Within ML-r2SCAN, In$_3$LaB$_{24}$ in Pmmm is found to have an estimated bandgap of 0.0 eV.